Q: What does ML-r2SCAN+rVV10 give for a BiI<sub>4</sub>(100) slab (P-43m)?
A: The surface energy is 0.13 J/m^2.

Q: What does ML-r2SCAN meta-GGA give for a CuMnO<sub>3</sub>SSr<sub>2</sub>(102) slab (P4/nmm)?
A: The surface energy is 0.83 J/m^2.

Q: What does ML-r2SCAN meta-GGA give for a NNb<sub>2</sub>O<sub>5</sub>Sr<sub>2</sub>(102) slab (P4/nbm)?
A: The surface energy is 1.25 J/m^2.

Task: estimate the ML-r2SCAN meta-GGA result for a CuGeLi(11-20) slab (P-6m2).
Answer: surface energy 0.78 J/m^2

Task: estimate the ML-r2SCAN+rVV10 result for a BiLi<sub>7</sub>Te<sub>2</sub>(100) slab (P4cc).
Answer: surface energy 0.50 J/m^2

Task: estimate the ML-r2SCAN+rVV10 result for a FeGe<sub>2</sub>Ni<sub>9</sub>(104) slab (P4/mmm).
Answer: surface energy 2.27 J/m^2

Q: What does ML-r2SCAN meta-GGA give for a Cu<sub>2</sub>Sc<sub>2</sub>Ti(101) slab (I4/mmm)?
A: The surface energy is 1.73 J/m^2.

Q: What does ML-r2SCAN meta-GGA give for a La<sub>4</sub>NaSe<sub>5</sub>(103) slab (Immm)?
A: The surface energy is 0.51 J/m^2.

Task: estimate the ML-r2SCAN meta-GGA result for the (111) surface of CuAu5Si (P4/mmm).
Answer: surface energy 0.90 J/m^2

Task: estimate the ML-r2SCAN meta-GGA result for a Ge<sub>3</sub>RhSc<sub>7</sub>Th<sub>2</sub>Zr<sub>2</sub>(011) slab (P2/c).
Answer: surface energy 1.37 J/m^2

Q: What does ML-r2SCAN meta-GGA give for the (211) surface of Nb5MnSn2 (I4/mcm)?
A: The surface energy is 1.94 J/m^2.

Task: estimate the ML-r2SCAN meta-GGA result for the (101) surface of HgCdNb2O7 (Imma).
Answer: surface energy 0.94 J/m^2